an ML model of the study of a defect (r2SCAN, against HSE06's band edges) predicts that interstitial H in RuSi (P213) (remark: further charges may be stable) has a mid-gap defect formation energy in the most favourable chemical-potential limit of 1.54 eV.

an ML model of the study of a defect (r2SCAN, against HSE06's band edges, with one trapped carrier's self-interaction removed) gives aluminum on the nickel site (AlNi) in NiMg6O8 (Fm-3m) (remark: further charges may be stable) a mid-gap defect formation energy in the most favourable chemical-potential limit of 1.47 eV.

ML-r2SCAN with HSE06 band edges predicts that nitrogen on the oxygen site (NO) in orthorhombic bismuth metasilicate (Cmc2_1) (in the growth that favours it most) (remark: further charges may be stable) has an energy of defect formation with the Fermi level at the gap centre of 2.92 eV.

an ML model of the study of a defect (r2SCAN, against HSE06's band edges, with one trapped carrier's self-interaction removed) gives interstitial lithium (Li_i) in AlSi4C4N (Cmc2_1) (remark: further charges may be stable) a mid-gap defect formation energy in the most favourable chemical-potential limit of 1.24 eV.

an ML model of the study of a defect (r2SCAN+rVV10, against HSE06's band edges) predicts that interstitial Zn in Bi2GeS4 (R-3m) (remark: further charges may be stable) has a mid-gap defect formation energy in the most favourable chemical-potential limit of 0.06 eV.

an ML model of the study of a defect (r2SCAN, against HSE06's band edges) predicts that a nitrogen monovacancy (VN) in AlSrGeN3 (P2_1) (remark: further charges may be stable) has a mid-gap defect formation energy in the most favourable chemical-potential limit of 1.73 eV.

ML-r2SCAN+rVV10 with HSE06 band edges predicts that antimony on the tellurium site (SbTe) in BaTeS3 (Pnma) (in the growth that favours it most) (remark: further charges may be stable) has an energy of defect formation with the Fermi level at the gap centre of 0.42 eV.

ML-r2SCAN with HSE06 band edges gives lithium on the calcium site (LiCa) in GaCa6N5 (P6_3/mcm) (in the growth that favours it most) (remark: further charges may be stable) an energy of defect formation with the Fermi level at the gap centre of 1.74 eV.

ML-r2SCAN with HSE06 band edges gives fluorine on the oxygen site (FO) in Zr3Ga4O12 (C2/m) (in the growth that favours it most) (remark: further charges may be stable) an energy of defect formation with the Fermi level at the gap centre of -0.56 eV.

an ML model of the study of a defect (r2SCAN, against HSE06's band edges, with one trapped carrier's self-interaction removed) gives interstitial potassium (K_i) in ZnN2O6 (Pbcn) (remark: further charges may be stable) a mid-gap defect formation energy in the most favourable chemical-potential limit of 3.38 eV.

ML-r2SCAN with HSE06 band edges gives interstitial oxygen (O_i) in CdCuAgSiSe4 (I-4) (in the growth that favours it most) (remark: further charges may be stable) an energy of defect formation with the Fermi level at the gap centre of 2.61 eV.

an ML model of the study of a defect (r2SCAN+rVV10, against HSE06's band edges) predicts that interstitial nitrogen (N_i) in molybdenum disulfide (R3m) (remark: further charges may be stable) has a mid-gap defect formation energy in the most favourable chemical-potential limit of 3.52 eV.

an ML model of the study of a defect (r2SCAN+rVV10, against HSE06's band edges) gives interstitial copper (Cu_i) in W3OS5 (Cmc2_1) (remark: further charges may be stable) a mid-gap defect formation energy in the most favourable chemical-potential limit of 1.54 eV.

ML-r2SCAN+rVV10 with HSE06 band edges gives N on Te's site in Ag2In2TeSe3 (C2) (in the growth that favours it most) (remark: further charges may be stable) an energy of defect formation with the Fermi level at the gap centre of 3.38 eV.

ML-r2SCAN with HSE06 band edges gives germanium on the arsenic site (GeAs) in gallium arsenide (F-43m) (in the growth that favours it most) (remark: further charges may be stable) an energy of defect formation with the Fermi level at the gap centre of 0.13 eV.

ML-r2SCAN with HSE06 band edges predicts that Mg on In's site in InF3 (R-3c) (in the growth that favours it most) (remark: further charges may be stable) has an energy of defect formation with the Fermi level at the gap centre of 0.62 eV.